Learned estimates of DFT results for materials that may not exist (not simulated directly):

Task: estimate the ML-r2SCAN with HSE06 band edges result for the CoIn2–4H-SiC (000-1) interface (remark: this method failed a lab check).
Answer: electron barrier 1.64 eV

Q: What does ML-r2SCAN with HSE06 band edges give for the Lu3Si5–AlGaN2 (000-1) interface (remark: this method failed a lab check)?
A: The electron barrier is 1.22 eV.

Task: estimate the ML-r2SCAN with HSE06 band edges result for TiZn2 on AlGaSb2(001) (remark: this method failed a lab check).
Answer: electron barrier 0.48 eV

Task: estimate the ML-r2SCAN with HSE06 band edges result for the TiCu–beryllium telluride (001) interface (remark: this method failed a lab check).
Answer: electron barrier 1.62 eV

Q: What does ML-r2SCAN with HSE06 band edges give for the lanthanum dihydride–germanium (110) interface (remark: this method failed a lab check)?
A: The electron barrier is 0.53 eV.

Task: estimate the ML-r2SCAN with HSE06 band edges result for TiN on c-BN(110) (remark: this method failed a lab check).
Answer: electron barrier 2.92 eV

Q: What does ML-r2SCAN with HSE06 band edges give for the TiPt3–O-terminated diamond (110) interface (remark: this method failed a lab check)?
A: The electron barrier is 3.57 eV.

Task: estimate the ML-r2SCAN with HSE06 band edges result for the LaCu2–6H-SiC (000-1) interface (remark: this method failed a lab check).
Answer: electron barrier 1.99 eV